{"formula": "Pt2TlIn", "sg": "P4/mmm", "xc": "ML-r2SCAN", "ε″ (interband, 0.5 eV)": 33.3}
{"formula": "CaAl2Ga7Mo14", "sg": "P1", "xc": "ML-r2SCAN", "ε″ (interband, 0.5 eV)": 66}
{"formula": "La16GaAs3S2", "sg": "Imm2", "xc": "ML-r2SCAN", "ε″ (interband, 0.5 eV)": 85}
{"formula": "MgNi6Rh", "sg": "I4/mmm", "xc": "ML-r2SCAN", "ε″ (interband, 0.5 eV)": 96}
{"formula": "Mg2RhGa", "sg": "P2_1/m", "xc": "ML-r2SCAN", "ε″ (interband, 0.5 eV)": 58}
{"formula": "CeVOTe2", "sg": "C2/m", "xc": "ML-r2SCAN", "ε″ (interband, 0.5 eV)": 18.5}
{"formula": "Ba2Pd3SiSb4", "sg": "Imm2", "xc": "ML-r2SCAN+rVV10", "ε″ (interband, 0.5 eV)": 60}
{"formula": "Mg2Pd4ZnGe", "sg": "R-3m", "xc": "ML-r2SCAN", "ε″ (interband, 0.5 eV)": 76}
{"formula": "Y2Zr2Ta5V5Ag10", "sg": "Pmmm", "xc": "ML-r2SCAN", "ε″ (interband, 0.5 eV)": 79}
{"formula": "In4AsTe3", "sg": "Pm-3m", "xc": "ML-r2SCAN", "ε″ (interband, 0.5 eV)": 20.5}
{"formula": "Ca2MgZr3", "sg": "R-3m", "xc": "ML-r2SCAN", "ε″ (interband, 0.5 eV)": 65}
{"formula": "Y2CuAl2", "sg": "Immm", "xc": "ML-r2SCAN", "ε″ (interband, 0.5 eV)": 53}